Task: estimate the ML-r2SCANh result for actinium indium aluminum oxide (Ac$_2$InAlO$_6$) (R$\bar{3}$).
Answer: electronic permittivity 4.11

Task: estimate the ML-r2SCAN+rVV10 result for the (1 0 2) face of Eu$_2$GeS$_4$ (P2$_1$/m).
Answer: surface energy 0.52 J/m2

Q: What does ML-r2SCAN+rVV10 with HSE06 band edges give for the Na$_2$HgO$_2$ (001)/Mg$_2$Ge (110) interface?
A: The valence offset (film less substrate) is -1.79 eV.

Task: estimate the ML-r2SCAN+rVV10 result for SrBiO$_3$ (10$\bar{1}$) covered by MgPdF$_6$ (0001) (remark: this method failed a lab check).
Answer: work of separation 1.83 J/m²

Task: estimate the ML-r2SCAN+rVV10 with HSE06 band edges result for the FeRh (110)/CuAlSe$_2$ (101) interface (remark: this method failed a lab check).
Answer: electron barrier 1.21 eV

Task: estimate the ML-r2SCAN with HSE06 band edges result for Al on Sn's site in Sn(SO3)2 (P21/c) (remark: further charges may be stable).
Answer: transition level above valence band (0/-1) 1.80 eV

Q: What does ML-r2SCAN meta-GGA give for the Y-Cu-Pt compound Y$_2$CuPt (Amm2)?
A: The predicted band gap is 0.00 eV.

Task: estimate the ML-r2SCAN+rVV10 result for amorphous Al$_{24.1}$Ba$_{22.2}$O$_{44.6}$N$_{9.1}$ (remark: a learned potential made the glass).
Answer: density 4.52 g/cm³

Task: estimate the ML-HSE06 + spin-orbit coupling result for CdS/Al0.4375Ga0.5625As on AlP(110) (remark: this method failed a lab check).
Answer: electron barrier from the first layer into the second 0.80 eV

Q: What does ML-r2SCAN meta-GGA give for potassium oxide (K$_2$O) (Fm$\bar{3}$m)?
A: The electronic permittivity is 2.90.

Q: What does ML-r2SCAN meta-GGA give for YSc(PO4)2 (I-4m2)?
A: The electronic permittivity by r2SCAN is 3.34.

Task: estimate the ML-r2SCAN+rVV10 result for C$_{18}$H$_{30}$O$_{24}$Cr$_3$ (C2).
Answer: shear modulus 9.1 GPa

Q: What does ML-r2SCAN+rVV10 give for the (110) surface of SrAuIn (P213)?
A: The work function is 2.90 eV.

Q: What does ML-r2SCAN with HSE06 band edges give for ZrB12 on GaP(110) (remark: this method failed a lab check)?
A: The electron barrier is 0.93 eV.

Task: estimate the ML-r2SCAN+rVV10 result for amorphous IGTO (Sn:In:Ga = 42:36:22) (remark: a learned potential made the glass).
Answer: Young's modulus 120 GPa

Q: What does ML-r2SCAN+rVV10 give for a neutral Se vacancy in PbTeSe3 (P21/c) (Se-rich)?
A: The defect formation energy is 0.61 eV.

Q: What does ML-HSE06 hybrid DFT give for the (1 0 1) face of MgSiN$_2$ (I$\bar{4}$2d) (from the bulk band edges)?
A: The ionization energy is 5.45 eV.

Task: estimate the ML-r2SCAN meta-GGA result for bismuth tin sulfide (BiSn$_4$S$_7$) (Cm).
Answer: predicted band gap 0.00 eV

Q: What does ML-HSE06 hybrid DFT give for BaZnP$_2$Se$_6$ (P2$_1$)?
A: The electronic permittivity is 5.72.

Task: estimate the ML-r2SCAN meta-GGA result for amorphous tungsten-magnesium-boron (62 at.% W, 19 at.% Mg and 19 at.% B) (remark: a learned potential made the glass).
Answer: formation energy 0.31 eV/atom

Q: What does ML-r2SCAN+rVV10 give for Cmcm TaB(010) on R-3c IrF3(10-11) (remark: this method failed a lab check)?
A: The work of separation is 4.52 J/m².

Task: estimate the ML model of a dielectric-dependent hybrid + spin-orbit coupling result for the β-Al$_{0.5}$In$_{0.25}$Ga$_{1.25}$O$_3$/β-Al$_{1.25}$In$_{0.25}$Ga$_{0.5}$O$_3$ heterojunction, strained to β-AlGaO$_3$ (001) (remark: this method failed a lab check).
Answer: hole barrier from the first layer into the second 0.30 eV

Task: estimate the ML-HSE06 with spin-orbit coupling where it matters result for sodium bismuth sulfide (NaBiS$_2$) (Fd$\bar{3}$m) (carriers: electrons).
Answer: mean electron mass 0.32 m_e

Task: estimate the ML-r2SCAN meta-GGA result for amorphous Al68Te21Zr11 oxide (remark: a learned potential made the glass).
Answer: static dielectric constant 11.8